ML estimates (not first-principles results).

- CsN3 (110) [I4/mcm] covered by Ni3P (110) [I-4]: ML-r2SCAN+rVV10 (remark: this method failed a lab check) work of separation 0.3 J m-2
- P63/mmc Zr(0001) on P-3m1 CaI2(0001): ML-r2SCAN+rVV10 (remark: this method failed a lab check) work of separation 0.5 J m-2
- LaPb3 (100) [Pm-3m] covered by FePd (001) [P4/mmm]: ML-r2SCAN+rVV10 (remark: this method failed a lab check) work of separation 2.7 J m-2
- ZrO2 (001) [P4_2/nmc] covered by SmRh (100) [Pm-3m]: ML-r2SCAN+rVV10 (remark: this method failed a lab check) work of separation 2.1 J m-2
- TiTe2 (0001) [P-3m1] covered by Mg (10-10) [P6_3/mmc]: ML-r2SCAN+rVV10 (remark: this method failed a lab check) work of separation 0.8 J m-2
- P-43n Ag3PO4(100) on F-43m GaP(110): ML-r2SCAN+rVV10 (remark: this method failed a lab check) work of separation 1.4 J m-2
- ZnSb (100) [Pbca] covered by Mg3P2O8 (011) [P2_1/c]: ML-r2SCAN+rVV10 (remark: this method failed a lab check) work of separation 0.4 J m-2
- CrSb (10-10) [P6_3/mmc] covered by CoSi2 (111) [Fm-3m], lattice match 2: ML-r2SCAN+rVV10 (remark: this method failed a lab check) work of separation 1.8 J m-2
- F-43m ZnS(110) on Pm-3m SrZrO3(100), fit 3: ML-r2SCAN+rVV10 (remark: this method failed a lab check) work of separation 0.8 J m-2
- Gd2Ti2O7 (100) [Fd-3m] covered by Zr (0001) [P6_3/mmc]: ML-r2SCAN+rVV10 (remark: this method failed a lab check) work of separation 2.1 J m-2
- Aea2 Si2CN4(100) on P213 RuSi(110): ML-r2SCAN+rVV10 (remark: this method failed a lab check) work of separation 1.7 J m-2
- AgScSe2 (10-14) [P-3m1] covered by RuAl (110) [Pm-3m]: ML-r2SCAN+rVV10 (remark: this method failed a lab check) work of separation 2.0 J m-2
- ZrN (100) [Fm-3m] covered by Co2MnSi (111) [Fm-3m]: ML-r2SCAN+rVV10 (remark: this method failed a lab check) work of separation 3.4 J m-2
- Pr2O2Se (0001) [P-3m1] covered by PrMg2 (110) [Fd-3m]: ML-r2SCAN+rVV10 (remark: this method failed a lab check) work of separation 1.2 J m-2
- Sb2Se3 (100) [Pnma] covered by TaB2 (0001) [P6/mmm]: ML-r2SCAN+rVV10 (remark: this method failed a lab check) work of separation 2.8 J m-2
- I-42d ZnSnSb2(101) on R-3m NaHF2(01-12): ML-r2SCAN+rVV10 (remark: this method failed a lab check) work of separation 0.2 J m-2